Surrogate-model predictions

We ran estimated hybrid DFT (HSE06) on the complex formed by a substitutional tellurium atom and iron at an interstitial site in diamond cubic silicon in Fd-3m, cubic and found that its complex binding energy (> 0 is attractive) for (Te_Si-Fe_i)^+ formed from Te_Si^+ + Fe_i^0 is 0.31 eV. We ran ML-predicted hybrid DFT (HSE06) on the complex formed by hafnium-site scandium and cobalt at an interstitial site in ferroelectric orthorhombic hafnium oxide and found that its complex binding energy (> 0 is attractive) for (Sc_Hf-Co_i)^3- formed from Sc_Hf^- + Co_i^2- is 0.08 eV. When the complex formed by carbon-site nitrogen and beryllium at an interstitial site in 3C-silicon carbide is calculated with estimated hybrid DFT (HSE06), the complex binding energy (> 0 is attractive) for (N_C-Be_i)^3+ formed from N_C^+ + Be_i^2+ is -1.11 eV.